Compound & Space group & Method & Debye temperature (Θ$_D$) [K] \\
\hline
Ba$_3$Cu$_3$Zn & Cmcm & ML-r2SCAN meta-GGA & 136 \\